ZnInSc3 (Pm-3m, #221) | ML-r2SCAN | interband imaginary permittivity ε″ at 0.75 eV 36.6
TiVO4Cl (C2/m) | ML-r²SCAN shifted to the HSE06 gap | optical absorption coefficient for vertical transitions at a wavelength of 589 nm 0.0 per μm